# ML estimates for possibly hypothetical materials

Within ML-r2SCAN+U, Zn and Cu on each other's sites in Cu2Zn3NiV4O16 (C2/m) (charge: 0) is found to have a formation energy of a close antisite pair of 0.36 eV.
Co2 Cr2 Hf2 Ir1 La1 Sn4 (P1, No. 1) was studied in ML-DFT-r2SCAN, where its estimated E_gap equals 0.00 eV.
the (201) Hf1 N3 Sc3 surface (Cm, No. 8) was studied in ML-DFT-PBEsol, where its surface energy σ equals 1.86 J/m².
Within ML-DFT-r2SCAN, Ba4 Ge1 Ti3 (P4/mmm, No. 123) is found to have a formation energy from the elements of 0.01 eV atom⁻¹.
Within ML-DFT-r2SCAN, Au2 Co14 Hf14 In8 Rh1 (Ibam, No. 72) is found to have a formation energy from the elements of -0.36 eV atom⁻¹.
In0.1875Al0.8125As0.9375P0.0625/In0.3125Al0.6875As (substrate: In0.1875Ga0.8125As(110)) was studied in ML-HSE06+SOC (remark: this method failed a lab check), where its conduction band lineup (second layer measured from the first layer) equals 0.02 eV.
Within ML-DFT-HSE06, K2 La1 O10 Sb3 (I41/amd, No. 141) is found to have an estimated E_gap of 2.73 eV.
Pb2 Rb2 Se3 (I213, No. 199) was studied in ML-r2SCAN+rVV10, where its formation energy from the elements equals -0.92 eV atom⁻¹.
A calcium-on-sodium substitution in Na1 O4 Pt1 Rh1 (Pmmn, No. 59) was studied in ML-r2SCAN with HSE06 band edges (remark: further charges may be stable), where its charge-state transition level (+1/0) referenced to the VBM equals 2.16 eV.
Within ML-r2SCAN with HSE06 band edges, a nitrogen-on-oxygen substitution in Ge1 O4 Sn1 (I41md, No. 109) (remark: further charges may be stable) is found to have a charge-state transition level (+1/0) referenced to the VBM of 0.21 eV.
a tetragonal FePt(001)/tetragonal Ba2CaWO6(101) stack, coincidence cell 3 was studied in ML-r2SCAN+rVV10 with HSE06 band edges (remark: this method failed a lab check), where its Φ_Bn equals 0.80 eV.
Within ML-G0W0 with spin-orbit coupling, Na4HgTe2 (P4/mmm) is found to have an estimated E_gap of 1.92 eV.
Within ML-r2SCAN with hybrid band edges, the amorphous Tm0.9Hf0.1O1.55/Si heterojunction (remark: a learned potential made the glass; this method failed a lab check; 4f levels left out) is found to have a conduction band offset (insulator relative to the semiconductor) of 1.65 eV.
Within ML-DFT-r2SCAN, CsTi18Mo3C18O6 (P-62m) is found to have a formation energy from the elements of -1.32 eV atom⁻¹.
Within ML-DFT-r2SCAN, the (116) Mg1 Ti7 Zn2 surface (I4/mmm, No. 139) is found to have a work function Φ of 3.98 eV.
Within ML-DFT-r2SCAN, amorphous W65Ge35 (remark: a learned potential made the glass) is found to have an energy of formation of 0.38 eV atom⁻¹.
Within ML-DFT-r2SCAN, As2 Ni1 Sr1 Zn1 (I-4m2, No. 119) is found to have a free-carrier plasma frequency of 3.53 eV.
Co1 Cu2 Ni1 (P3m1, No. 156) was studied in ML-DFT-r2SCAN, where its rigidity modulus equals 73 GPa.
Within an ML model of the study of adsorption in HSE06 (starting from r2SCAN's structures), the (010) N1 O2 Y1 Zr1 surface (Pmn21, No. 31) is found to have a H2O adsorption energy (HSE06) of -0.97 eV.
a two-layer NbCo2Te3 slab was studied in ML-r2SCAN+rVV10 (remark: this method failed a lab check), where its work of separation equals 0.346 J/m².
cuprite Cu2O(111) covered by orthorhombic Ag3PSe4(010) was studied in ML-r2SCAN+rVV10 with HSE06 band edges, where its valence band lineup (film measured from the substrate) equals -0.17 eV.
Within ML-DFT-r2SCAN, FCo6Al2 (C2/m) is found to have a bulk modulus B_0 of 158 GPa.
The (111) surface of Fe2Se3 (C2/c) (from the bulk band edges) was studied in ML-DFT-HSE06, where its IP equals 5.94 eV.
Within ML-DFT-r2SCAN, Ba2Ni6GeB (R-3m) is found to have a free-carrier plasma frequency of 2.38 eV.
A chromium-on-niobium substitution in Bi7 Nb3 O18 (P1, No. 1) was studied in ML-DFT-HSE06 (remark: further charges may be stable), where its charge-state transition level (0/−1) referenced to the VBM equals 0.99 eV.
Within ML-r2SCAN+rVV10, Ta-terminated TaB2(0001) covered by CuZn(110) (remark: this method failed a lab check) is found to have a work of separation of 4.22 J/m².
The Zr–Ti exchange defect in O16 Ti1 Zr7 (Immm, No. 71) (charge: 0) was studied in ML-DFT-r2SCAN, where its formation energy of a close antisite pair equals -0.20 eV.
The (100) surface of HgGa2O4 (I-4) (from the bulk band edges) was studied in ML-DFT-HSE06, where its IP equals 8.61 eV.
Ge2 La6 Ru1 (P-62m, No. 189) was studied in ML-DFT-r2SCAN, where its formation energy from the elements equals -0.56 eV atom⁻¹.
C12H10Cu3I3N6 (P-1, No. 2) was studied in ML-r2SCAN+rVV10, where its conduction-band effective mass equals 6.3 mₑ.
A chlorine-on-oxygen substitution in Ag1 In1 O2 (R-3m, No. 166) was studied in ML-r2SCAN with HSE06 band edges (remark: further charges may be stable), where its charge-state transition level (+1/0) referenced to the VBM equals 1.52 eV.
Within ML-DFT-r2SCAN, the a-SiO2/a-HfO2 interface with Al–Na oxide interlayer (cation ratio 50:50) (remark: a learned potential made the glass; this method failed a lab check; the HfO2 is largely crystalline) is found to have a ΔV_T of -0.846 V.